Surrogate-model predictions

ML-predicted r2SCAN+rVV10 predicts that D019 Ti3Al(10-10)/body-centered cubic Nb(110) has an interface separation energy of 4.02 J/m². ML-predicted r2SCAN+rVV10 gives P63/mmc Cr2AlC(0001) on I4/m Nb5Te4(110) an interface separation energy of 2.6 J/m². ML-predicted r2SCAN+rVV10 gives orthorhombic PtSi(100)/orthorhombic ZnAs(010) (remark: this method failed a lab check: work of separation) an interface separation energy of 1.76 J/m². ML-predicted r2SCAN+rVV10 predicts that tetragonal SrAu2O4(110)/orthorhombic CsO(011) has an interface separation energy of 0.73 J/m². ML-predicted r2SCAN+rVV10 gives tetragonal Sn(101)/hexagonal TiB2(10-11) an interface separation energy of 1.95 J/m². ML-predicted r2SCAN+rVV10 gives P63/mcm Sc5Ge3(10-11) on Fm-3m PtIn2(111) an interface separation energy of 1.95 J/m². ML-predicted r2SCAN+rVV10 predicts that tetragonal ZrSiS(001)/orthorhombic Ni2Si(101) has an interface separation energy of 1.42 J/m². ML-predicted r2SCAN+rVV10 gives orthorhombic RuB2(110)/hexagonal NbAu2(11-20) an interface separation energy of 4.18 J/m². ML-predicted r2SCAN+rVV10 predicts that P4/mmm FePd(101) on R-3 La4Ti3O12(0001) (remark: this method failed a lab check: work of separation) has an interface separation energy of 1.02 J/m². ML-predicted r2SCAN+rVV10 gives hexagonal NiAs(10-11)/TiSi2(001) [Cmcm] an interface separation energy of 2.75 J/m². ML-predicted r2SCAN+rVV10 predicts that Fm-3m Co2MnAl(100) on R-3 NaBiO3(0001) (remark: this method failed a lab check: work of separation) has an interface separation energy of 4.32 J/m². ML-predicted r2SCAN+rVV10 gives hexagonal close-packed Os(10-10)/body-centered cubic K(110) an interface separation energy of 1.46 J/m².